## Ga4GeS4 in No. 205
ML-r2SCAN results
B0: 46 GPa

## Zr9Sc3Nb3N4 in Cmcm
ML-r2SCAN results
B0: 135 GPa

## Eu18ThP2Ir3O43 in No. 71
ML-r2SCAN results
B0: 142 GPa

## BaGa2O4 in Cc
ML-r2SCAN results
B0: 69 GPa

## Mn2Ge6B3Mo in No. 194
ML-r2SCAN results
B0: 123 GPa

## Sn5S6 in No. 166
ML-r²SCAN+rVV10 results
B0: 41 GPa

## BaAlFeMo in No. 221
ML-r2SCAN results
B0: 61 GPa

## Hf2NbZn in No. 63
ML-r2SCAN results
B0: 126 GPa

## Zr2Bi in No. 139
ML-r2SCAN results
B0: 99 GPa

## SrCa7Ga16S32 in No. 97
ML-r2SCAN results
B0: 51 GPa

## Zn2Ga3FeO8 in R-3m
ML-r2SCAN results
B0: 196 GPa

## Ba2CrS4 in No. 62
ML-r²SCAN+rVV10 results
B0: 43 GPa

## Se5C6 in No. 193
ML-LDA results
B0: 35 GPa

## BaRb2BiSb in P4/nmm
ML-r²SCAN+rVV10 results
B0: 16 GPa

## Tl2NiF4 in No. 139
ML-r²SCAN+U results
B0: 49 GPa

## Fr3Rb6Co2Os6 in P63/mmc
ML-r²SCAN+rVV10 results
B0: 20 GPa